Output of a DFT surrogate for real and hypothetical materials:

Task: estimate the ML-r2SCAN+rVV10 result for OsKH2Cl8 (space group P-1).
Answer: average electron effective mass 11.4 m₀

Task: estimate the ML-r2SCAN+U result for Zr3Zn2O8 (space group C2/m) (remark: without LO-TO splitting).
Answer: maximum zone-center phonon frequency (no LO-TO splitting) 678 cm^-1

Task: estimate the ML-RPBE result for the (111) surface of CuAuSe (space group Cmcm).
Answer: DFT-RPBE adsorption energy E_ads of O 2.04 eV

Task: estimate the ML-r²SCAN result for Y3Nb on amorphous HfO2 with 7 O/nm² between them (remark: a learned potential made the glass).
Answer: work of separation W_sep without relaxation 3.49 J/m^2

Q: What does ML-r²SCAN give for KCsSiO3 (space group C2/m)?
A: The formation energy from the elements is -2.51 eV/atom.

Task: estimate the ML-r²SCAN result for Ta3Re on top of a-ZrO2, with 2 interfacial O atoms per nm² (remark: a learned potential made the glass).
Answer: work of separation W_sep without relaxation 3.82 J/m^2

Q: What does ML-r2SCAN+rVV10 give for amorphous Ge0.05Sb0.15Se0.21S0.59 (remark: a learned potential made the glass)?
A: The density is 3.39 g/cm³.

Task: estimate the ML-r2SCAN+rVV10 result for Nd2Te3 (neodymium(III) telluride) (space group R-3m).
Answer: bulk elastic modulus 25.5 GPa

Task: estimate the ML-r²SCAN result for TiHf2N2 (space group R3m).
Answer: rigidity modulus 138 GPa

Task: estimate the ML-r2SCAN+rVV10 result for S15H13BrCl2N2O3 (space group P-1).
Answer: mh 10.2 m₀

Q: What does ML-r2SCAN with HSE06's shift give for amorphous P87Hf9Si4 oxide (remark: a learned potential made the glass; this method failed a lab check)?
A: The predicted optical band gap Eg from the Tauc plot is 6.87 eV.

Task: estimate the ML-HSE06 result for Mg on Al's site in Ga7AlAs8 (space group F-43m) (remark: further charges may be stable).
Answer: (0/-) charge transition level above the VBM 0.04 eV